{"compound": "intermetallic Sc4MgAl5", "space_group": "P4/mmm", "system": "magnesium–scandium anti-site defect pair, charge: 0", "method": "ML-r2SCAN meta-GGA", "energy cost of swapping two nearby atoms [eV]": 0.10}
{"compound": "As1 Ga1 Si4", "space_group": "P6_3mc", "system": "Si on the As site (Si_As)", "method": "ML-HSE06 hybrid DFT", "remark": "further charges may be stable", "donor level (0/1+) above Ev [eV]": 0.01}
{"compound": "amorphous La48Zn47Sr5 oxynitride with 50% N", "method": "ML-r2SCAN+rVV10", "remark": "a learned potential made the glass", "Young's modulus (Y) [GPa]": 74}
{"compound": "La4NiAg5", "space_group": "Cmcm", "method": "ML-r2SCAN+rVV10", "estimated electronic band gap [eV]": 0.00}